Within ML-r²SCAN, Pd3As2S6 (R3) is found to have a hole mass of 1.16 m_e.
CaHf<sub>2</sub>H<sub>6</sub> (P4/nmm, No. 129) was studied in ML-r²SCAN, where its formation energy equals -0.55 eV per atom.
Y10Ga3Si3 (P-62m) was studied in ML-r²SCAN, where its mean linear thermal expansion at 300 K equals 10.3 ppm/K.
the NaTaO<sub>3</sub>/KTa<sub>0.5</sub>Nb<sub>0.5</sub>O<sub>3</sub> heterojunction (substrate: SrTiO<sub>3</sub>(001)) was studied in an ML model of a dielectric-dependent hybrid with spin–orbit coupling (remark: this method failed a lab check), where its hole barrier from the first layer into the second equals -0.21 eV.
ZnInAlO<sub>4</sub> (R3m, No. 160) was studied in ML-r²SCAN (remark: without LO-TO splitting), where its highest zone-center phonon frequency equals 711 cm⁻¹.
C6H12N5NaO5 (P-1) was studied in ML-r2SCAN+rVV10, where its hole mass equals 10.8 m_e.
The (111) face of NaAg<sub>2</sub>Sn<sub>3</sub>Bi<sub>6</sub>Se<sub>12</sub> (P2/m, No. 10) was studied in ML-r2SCAN+rVV10, where its surface energy equals 0.43 J/m².
YPd<sub>2</sub>Zn<sub>9</sub> (I4<sub>1</sub>/amd, No. 141) was studied in ML-r²SCAN, where its plasma frequency equals 3.64 eV.
V3Pd2S6 (P63/mmc) was studied in ML-r²SCAN, where its bulk modulus equals 87 GPa.
A Ru interstitial defect in NaAgAu<sub>2</sub>Ti<sub>2</sub>O<sub>6</sub> (Pm, No. 6) was studied in an ML model of the study of a defect (r2SCAN, against HSE06's band edges) (remark: further charges may be stable), where its defect's formation energy in mid-gap, under the growth that favours it equals 5.18 eV.
Within ML-r2SCAN with HSE06's shift, amorphous Ta<sub>0.83</sub>Sn<sub>0.13</sub>Hf<sub>0.04</sub>O<sub>2.415</sub> (remark: a learned potential made the glass; this method failed a lab check) is found to have an estimated Tauc gap of 4.57 eV.
Within ML-r²SCAN, LiTaSe<sub>2</sub> (P6<sub>3</sub>/mmc, No. 194) (for T = 300 K) is found to have an isotopically pure lattice thermal conductivity of 9.2 W/(m K).
Fe<sub>2</sub>Bi<sub>6</sub>Te<sub>4</sub>Ru<sub>3</sub> (P-1, No. 2) was studied in ML-r²SCAN, where its formation energy equals -0.04 eV per atom.
Zr<sub>3</sub>O (P321, No. 150) was studied in ML-r²SCAN, where its formation energy equals -1.50 eV per atom.
The (010) face of HfSn (Cmcm, No. 63) was studied in ML-PBEsol, where its work function equals 4.22 eV.
Within ML-r2SCAN+rVV10 with HSE06 band edges, N on S's site in Ag2HgSiSeS3 (I41/a) (in the growth that favours it most) (remark: further charges may be stable) is found to have a formation energy with Fermi level in mid gap of 2.88 eV.